Estimates, from a fitted model

ML-estimated Debye characteristic temperature [K]:
BaZnSiS₄ | 270
Lu₂₆Ru₈Ni₉ | 220
K₂SnH₂Br₄O | 140
Ni4Sb8.9Sn3.1 [Im-3] | 240
Sr0.8Eu0.2Bi3 [Pm-3m] | 120
Dy₂Ni₂Ge₀.₈Ga₀.₂ | 270
Rh2As2Ir [I4/mmm] | 280
Tb₀.₉₆B₀.₀₄ | 160
LaGeAs3 | 250
La₂NdMgO₆ | 430
CaFe(GeO3)2 | 450
Mg₃Bi₁.₉₈Te₀.₀₂ | 170
Sb₂Cu₂Mn | 240
LuCo₄Cu₃S₁₂ | 360
Pd3Al0.25Ga0.75 | 310
Cu₃Ge₄ | 330
Zr₃AlCF | 450
TeF₆ | 180
Zn₀.₅₃Mg₀.₄₇S [#160] | 350
YPdIn [#216] | 220
Al₁.₇₃Ga₁.₂₇Ni₂ | 480
Nb₁.₉₉Mn₁.₀₁ | 370
Li₀.₂₂₅Na₀.₀₇₅TaS₂ | 250
Ni₄Sb₉.₈Sn₂.₂ | 240
Nb7V3B8 | 730
CeAl₇Si₂Ir₄ | 380
NiCu₂H₄S₂O₈ | 370
P₀.₉₂Ta₀.₀₈ | 350
Zr₂Ga₆Ir₆Se₄S₂₁ | 270
Yb5Ir4Ge14 | 230
Pt₄Se | 200
GdSi₂S₂ [#129] | 350